## Ag(111) on CaZrO3(001) (orthorhombic perovskite structure)
ML-r²SCAN+rVV10 results
remark: this method failed a lab check
interface separation energy: 0.8 J m-2

## Co2GaB (#63), (010) face
ML-r2SCAN meta-GGA results
work function φ: 4.6 eV

## paratellurite-structured TeO2(101)/Mo(110) interface
ML-r²SCAN+rVV10 with HSE06 band edges results
electron barrier height: 1.8 eV

## Ti3Sn7O20 (#65), H in an interstitial position
ML-HSE06 hybrid DFT results
remark: further charges may be stable
charge-state transition level (+/0) referenced to the VBM: 3.1 eV

## largely disordered AlPd gate on a-Al2O3, with 7 interfacial O atoms per nm²
ML-r2SCAN meta-GGA results
remark: a learned potential made the glass
unrelaxed work of separation: 3.6 J m-2

## Tl5Os3O14 (#166), (0001) face
ML-r2SCAN meta-GGA results
E_surf: 0.6 J m-2

## Ba4PdCu (#10), (001) face
ML-DFT (PBEsol) results
E_surf: 0.3 J m-2

## Ba3Mn2Pt9Rh3 (P3m1)
ML-r2SCAN meta-GGA results
bare plasma frequency ωpl: 2.4 eV

## In2V2O7 (#227)
ML-r²SCAN+U results
hole eff. mass: 4 m_e

## RuAu2As2 (#139)
ML-r2SCAN meta-GGA results
bulk modulus: 122 GPa

## double-layer PdI2O6
ML-r²SCAN+rVV10 results
remark: this method failed a lab check
separation energy per unit area: 0.80 J m-2

## PbZr0.25Ti0.75O3/Ba0.5Pb0.5TiO3 on K0.5Ag0.5Ta0.75Sb0.25O3(001)
an ML model of a dielectric-dependent hybrid + spin-orbit coupling results
remark: this method failed a lab check
CBO (Ba0.5Pb0.5TiO3 relative to PbZr0.25Ti0.75O3): 0.0 eV